formula & symmetry & functional & remark & result \\
\hline
Hg14Sn7Mg3Ge2Se16 & P4mm & ML-r2SCAN+rVV10 & - & G-modulus 13.0 GPa \\
KCaN3H6 & P21/c & ML-r2SCAN & - & bulk modulus 19.2 GPa \\
HgMg2F6 & P-31m & ML-r2SCAN & - & lattice contribution to the thermal conductivity at room temperature (directional average, single isotope per element, r2SCAN + BTE) 4.6 W m-1 K-1 \\
β-Al0.75In0.25GaO3/β-Al1.25In0.25Ga0.5O3 heterostructure, strained to β-Al1.25In0.25Ga0.5O3 (010) & - & an ML model of a dielectric-dependent hybrid + spin-orbit coupling & this method failed a lab check & conduction band offset (second layer relative to the first layer) 0.24 eV \\